Estimated by a model fitted to DFT

| Formula | Method | Remark | Work of separation [J/m²] |
|---|---|---|---|
| TiC (100) covered by CuAu (110) | estimated r2SCAN+rVV10 | - | 2.27 |
| P63/mmc Ti(10-10) on P6322 Ni3N(10-11) | estimated r2SCAN+rVV10 | - | 5.51 |
| P21/m MoTe2(001) on Pm-3m TiRu(110) | estimated r2SCAN+rVV10 | - | 1.89 |
| LaOF (001) covered by TiSi2 (001) [Fddd] | estimated r2SCAN+rVV10 | this method failed a lab check: work of separation | 1.49 |
| I4/mcm CoSn2(101) on I-42d CaGeN2(110) | estimated r2SCAN+rVV10 | this method failed a lab check: work of separation | 1.12 |
| SnSe (010) [Cmcm] covered by Y5Si3 (10-10) | estimated r2SCAN+rVV10 | this method failed a lab check: work of separation | 1.81 |
| interface between Al (001) and YB2 (10−11) (aluminium diboride structure) | estimated r2SCAN+rVV10 | this method has passed no lab check, and failed one on pairs that react | 2.6 |
| interface between Ba (110) and VSi2 (0001) (C40 structure) | estimated r2SCAN+rVV10 | this method has passed no lab check, and failed one on pairs that react | 1.82 |
| Pm-3m YZn(100) on I4/mmm In(110) | estimated r2SCAN+rVV10 | - | 2.27 |
| CuAl (10-1) covered by Fe (100) | estimated r2SCAN+rVV10 | - | 3.92 |
| tetragonal GeO2 (100) covered by TiAl3 (001) | estimated r2SCAN+rVV10 | this method failed a lab check: work of separation | 3.36 |
| tetragonal GeO2 (100) covered by LaCuO2 (11-20) | estimated r2SCAN+rVV10 | - | 0.58 |
| interface between TiN (001) and B-terminated ZrB2 (0001) (aluminium diboride structure) | estimated r2SCAN+rVV10 | this method has passed no lab check, and failed one on pairs that react | 2.79 |
| RbH (100) covered by Pb (110) | estimated r2SCAN+rVV10 | this method failed a lab check: work of separation | 0.4 |
| CaS (100) covered by TiAl (001) | estimated r2SCAN+rVV10 | this method failed a lab check: work of separation | 1.5 |
| Cs2TeBr6 (111) covered by CuPN2 (100) | estimated r2SCAN+rVV10 | - | 0.46 |
| InGaO3 (0001) covered by trigonal La2O3 (0001) | estimated r2SCAN+rVV10 | - | 1.2 |
| In4Se3 (010) covered by ZrGe2 (010) | estimated r2SCAN+rVV10 | this method failed a lab check: work of separation | 0.75 |
| CrO2 (100) covered by ZrRu (100) | estimated r2SCAN+rVV10 | - | 4.41 |
| R-3c Al2O3(01-12) on P4/mmm K2PdCl4(001) | estimated r2SCAN+rVV10 | - | 0.39 |
| I4/mmm TiGa3(001) on Pnma YScO3(100) | estimated r2SCAN+rVV10 | this method failed a lab check: work of separation | 1.62 |
| interface between Ga (010) and PbWO4 (101) (scheelite structure) | estimated r2SCAN+rVV10 | this method failed a lab check: a work of adhesion's change between two substrates | 0.51 |
| BeF2 (10-10) covered by BP (110) | estimated r2SCAN+rVV10 | - | 1.15 |
| P42/mnm IrO2(101) on C2/m Nb2Se(001) | estimated r2SCAN+rVV10 | - | 2.3 |
| Fm-3m Cu(111) on R-3m TlBiTe2(0001) | estimated r2SCAN+rVV10 | this method failed a lab check: work of separation | 0.75 |
| Rh2P (111) covered by LaPd3 (111) | estimated r2SCAN+rVV10 | - | 2.48 |
| NaTmS2 (10-14) covered by FeCo (110) | estimated r2SCAN+rVV10 | this method failed a lab check: work of separation | 1.72 |
| interface between Li (110) and TiAl-terminated Ti3AlC (111) (antiperovskite structure) | estimated r2SCAN+rVV10 | this method has passed no lab check, and failed one on pairs that react | 1.83 |
| YPd3 (100) covered by Pd3Sn (100) | estimated r2SCAN+rVV10 | - | 4.15 |
| BaBr2 (100) covered by AgI (110) | estimated r2SCAN+rVV10 | - | 0.25 |
| Ta2B (101) covered by ScAs (100) | estimated r2SCAN+rVV10 | - | 2.82 |
| NiSi2 (111) covered by LaMg3 (111) | estimated r2SCAN+rVV10 | - | 2.46 |